Estimated by a model fitted to DFT

1. MgO [Fm-3m], Cd_Mg-N_i complex: ML-estimated HSE06 complex binding energy with E_F at the conduction band's bottom 0.08 eV
2. 3C-SiC, single Sc atom replacing C and K at a site normally held by C on neighbouring sites: estimated HSE06 complex binding energy, K_C(+1) + Sc_C(+1) → K_C–Sc_C(+2) 1.83 eV
3. rhombohedral LaAlO3, Sr on the Al sublattice with a single Nb atom replacing La as its nearest neighbour: ML-HSE06 (remark: shallow levels aren't counted) E(0/-1) − E_VBM 4.18 eV
4. SiO2 [P3221], +5 state of interstitially diffusing P, α-quartz: surrogate r2SCAN migration barrier 1.89 eV
5. silicon, interstitial Na beside As substituting for Si: ML-HSE06 (remark: shallow levels aren't counted) thermodynamic +2/0 level above the valence band 0.87 eV
6. zinc-blende GaP [F-43m], Cu_Ga-N_P pair: estimated HSE06 (remark: shallow levels aren't counted) 0/-1 transition level relative to the CBM (downward) 2.05 eV
7. HfO2 [Pca21], iron migration by the interstitial mechanism, polar orthorhombic, charge +2: ML-predicted HSE06 migration barrier 2.75 eV
8. bixbyite Y2O3, Be on Y's site next to interstitial Na: ML-HSE06 energy gain upon Be_Y(-1) + Na_i(0) → Be_Y–Na_i(-1) 1.2 eV